Machine-learning estimates, not calculations

surrogate r2SCAN+rVV10 gives NaRhO2(10-14) covered by Au(100) (remark: this method failed a lab check: work of separation) an interface separation energy of 1.3 J m-2.